compound; method; remark; result
tetragonal Ba4Sb2O(001)/rhombohedral GaF3(01-12); ML-r2SCAN+rVV10 with HSE06 band edges; -; VBM of Ba4Sb2O relative to GaF3 6.91 eV
rhombohedral Bi2Se3(0001)/orthorhombic FeSe2(001); ML-r2SCAN+rVV10 with HSE06 band edges; -; VBM of Bi2Se3 relative to FeSe2 -0.35 eV
Pnma Sr3GeO(100) on Pnma SrZrO3(001); ML-r2SCAN+rVV10 with HSE06 band edges; -; VBM of Sr3GeO relative to SrZrO3 4.84 eV
β-PbF2(111)/cubic SrCl2(111); ML-r2SCAN+rVV10 with HSE06 band edges; -; VBM of PbF2 relative to SrCl2 -0.09 eV
rhombohedral NaTmS2(10-14)/cubic ZnSe(110); ML-r2SCAN+rVV10 with HSE06 band edges; 4f levels left out; VBM of NaTmS2 relative to ZnSe -0.74 eV
cubic CdTe(110)/cubic AlP(100); ML-r2SCAN+rVV10 with HSE06 band edges; -; VBM of CdTe relative to AlP 0.62 eV
Fm-3m MgO(100) on Ia-3 Ho2O3(110); ML-r2SCAN+rVV10 with HSE06 band edges; 4f levels left out; VBM of MgO relative to Ho2O3 -0.05 eV
tetragonal CdSiAs2(110)/orthorhombic Ta3N5(110); ML-r2SCAN+rVV10 with HSE06 band edges; -; VBM of CdSiAs2 relative to Ta3N5 1.48 eV
tetragonal Si3Ge(112) [diamond structure (110)]/tetragonal SrTiN2(001); ML-r2SCAN+rVV10 with HSE06 band edges; -; VBM of Si3Ge relative to SrTiN2 0.67 eV
rhombohedral CsICl2(01-12)/cubic SrO(100); ML-r2SCAN+rVV10 with HSE06 band edges; -; VBM of CsICl2 relative to SrO -1.71 eV
monoclinic SrBi2O4(100)/cubic ZnAl2O4(110); ML-r2SCAN+rVV10 with HSE06 band edges; -; VBM of SrBi2O4 relative to ZnAl2O4 1.51 eV
InSe(0001) [P63/mmc]/rhombohedral La2GeI2(0001); ML-r2SCAN+rVV10 with HSE06 band edges; -; VBM of InSe relative to La2GeI2 -0.46 eV